Surrogate-model predictions

hexagonal Ti₂GaC (0001) grown on hexagonal CuS (0001) | ML-r2SCAN+rVV10 | work of separation per unit area 4.91 J m-2
cubic ThP (100) grown on monoclinic TlAsS₂ (001) | ML-r2SCAN+rVV10 (remark: this method failed a lab check: work of separation) | work of separation per unit area 1 J m-2
cubic Li (110) grown on tetragonal ZnSnSb₂ (110) | ML-r2SCAN+rVV10 (remark: this method failed a lab check: work of separation) | work of separation per unit area 1.48 J m-2
orthorhombic Cu₃Sn (001) grown on hexagonal Mo₂GaC (0001) | ML-r2SCAN+rVV10 | work of separation per unit area 3.66 J m-2